Rough figures, taken from calculations and perturbed at random

Crystal  Case  Method  Remark  Binding energy of the pair in charge state +1 [eV]
4H-SiC  N at a C site next to the Si vacancy  approximate HSE06  N_C–v_Si can rearrange into a lower defect; v_Si can rearrange into a lower defect  0.58